Estimates, from a fitted model

For each compound: ML-estimated elastic modulus [GPa]; ML-estimated bulk modulus [GPa]
WMgHfC3 332 220
Ni13Si4 270 210
Fe18HfSe2S3 140 130
Ta0.98Ti0.9506Hf0.0294V0.04C2 513 290
SeCo2 99 110
Hf2Ho2Se7 76 59
La0.34Ho2.66NbO7 194 140
Y2HoBrO4 114 90